Neural-network predictions for possibly hypothetical materials.

Within ML-DFT (r2SCAN), TiNiAs10 (P2/m, no. 10) is found to have a formation enthalpy with spin-orbit coupling of -0.2 eV/atom. Within ML-DFT (r2SCAN), Ba2NaAmNO8 (P1, no. 1) is found to have a formation enthalpy with spin-orbit coupling of -2.1 eV/atom.